Estimated by a model fitted to DFT

crystal, functional, remark, result
Pt(001)/MoN(0001) interface, ML-estimated r2SCAN+rVV10, "this method has passed no lab check, and failed one on pairs that react", interface separation energy 3.16 J m-2
La2Si2O7(011) [P21/c] on MoS2(0001) [P63/mmc], ML-estimated r2SCAN+rVV10, -, work of separation per unit area 0.32 J m-2
ZrAl3(001) [I4/mmm] on V3B4(001) [Immm], ML-estimated r2SCAN+rVV10, -, work of separation per unit area 4.11 J m-2
Hf3AlN(001) [Cmcm] on NaTmS2(0001) [R-3m], ML-estimated r2SCAN+rVV10, this method failed a lab check: work of separation, work of separation per unit area 1.32 J m-2
HoHg(100) [Pm-3m] on GaGeTe(0001) [R-3m], ML-estimated r2SCAN+rVV10, this method failed a lab check: work of separation, work of separation per unit area 1.65 J m-2
Sb(0001) [R-3m] on GaP(111)A [F-43m], ML-estimated r2SCAN+rVV10, this method failed a lab check: work of separation, work of separation per unit area 0.87 J m-2
Al2O3(100) [C2/m] on Ta2O5(100) [C2/c], ML-estimated r2SCAN+rVV10, -, work of separation per unit area 1.2 J m-2
Pt2Si(101) [I4/mmm] on MoTe2(0001) [P63/mmc], ML-estimated r2SCAN+rVV10, this method failed a lab check: work of separation, work of separation per unit area 0.87 J m-2
ScPd3(111) [Pm-3m] on AlTi4N3(0001) [P63/mmc], ML-estimated r2SCAN+rVV10, -, work of separation per unit area 4.42 J m-2
CoAl(100) [Pm-3m] on YPt3(100) [Pm-3m], ML-estimated r2SCAN+rVV10, -, work of separation per unit area 5.88 J m-2
P63/mcm Y5Si3(0001) on Pm-3m TbZn(111), ML-estimated r2SCAN+rVV10, -, work of separation per unit area 2.6 J m-2
Ag(111)/CoSi(110) interface, ML-estimated r2SCAN+rVV10, "this method has passed no lab check, and failed one on pairs that react", interface separation energy 2.07 J m-2
Fm-3m PbSe(111) on P63/mmc SrCuAs(0001), ML-estimated r2SCAN+rVV10, -, work of separation per unit area 1.9 J m-2
TiAlN2(001) [P4/mmm] [rock salt (100)] on YSi2(10-10) [P6/mmm], ML-estimated r2SCAN+rVV10, -, work of separation per unit area 2.73 J m-2
Os(0001)/Zr-ended SrZrO3(101) interface, ML-estimated r2SCAN+rVV10, this method failed a lab check: a work of adhesion's change between two substrates, interface separation energy 1.57 J m-2
Fm-3m GeTe(111) on R-3 NiTiO3(0001), ML-estimated r2SCAN+rVV10, -, work of separation per unit area 1.11 J m-2
Ti3AlC2(0001) [P63/mmc] on CuAl(10-1) [C2/m], ML-estimated r2SCAN+rVV10, -, work of separation per unit area 3.65 J m-2
ZrH2(101) [I4/mmm] on K2PtCl6(111) [Fm-3m], ML-estimated r2SCAN+rVV10, this method failed a lab check: work of separation, work of separation per unit area 1.16 J m-2
CaZrO3(010) [Pnma] on Sr3Ti2O7(001) [I4/mmm], ML-estimated r2SCAN+rVV10, -, work of separation per unit area 2.53 J m-2
I41/amd WB(001) on Fm-3m LaSb(100), ML-estimated r2SCAN+rVV10, -, work of separation per unit area 1.8 J m-2
Ag3AsS4(010) [Pmn21] on Ag2BaSnS4(010) [I222], ML-estimated r2SCAN+rVV10, -, work of separation per unit area 0.44 J m-2
Sb2Se3(101) [Pnma] on InGaP2(100) [P-4m2] [zincblende (110)], ML-estimated r2SCAN+rVV10, -, work of separation per unit area 0.7 J m-2
Cr(110)/PdSi(111) interface, ML-estimated r2SCAN+rVV10, "this method has passed no lab check, and failed one on pairs that react", interface separation energy 3.55 J m-2
NdGa2(10-11) [P6/mmm] on Zr2InN(0001) [P63/mmc], ML-estimated r2SCAN+rVV10, -, work of separation per unit area 3.01 J m-2
TiRu(111) [Pm-3m] on WSe2(0001) [P63/mmc], ML-estimated r2SCAN+rVV10, this method failed a lab check: work of separation, work of separation per unit area 1.32 J m-2
NdZn(100) [Pm-3m] on Ag(110) [Fm-3m], ML-estimated r2SCAN+rVV10, -, work of separation per unit area 2.17 J m-2
Mo2N(100) [I41/amd] on ScAl3(100) [Pm-3m], ML-estimated r2SCAN+rVV10, -, work of separation per unit area 3.82 J m-2
Pd4Se(110) [P-421c] on CaF2(110) [Fm-3m], ML-estimated r2SCAN+rVV10, this method failed a lab check: work of separation, work of separation per unit area 0.77 J m-2
I4/mmm TiGa3(001) on Cmcm ScGe(111), ML-estimated r2SCAN+rVV10, -, work of separation per unit area 2.26 J m-2
Pnma Pd3B(001) on Cmcm ZrSi2(001), ML-estimated r2SCAN+rVV10, -, work of separation per unit area 3.2 J m-2
Fm-3m Ag(100) on P63/mcm Zr5Al3C(0001), ML-estimated r2SCAN+rVV10, -, work of separation per unit area 2.57 J m-2
Ti3AlC2(0001) [P63/mmc] on RhTe(10-10) [P63/mmc], ML-estimated r2SCAN+rVV10, -, work of separation per unit area 3.47 J m-2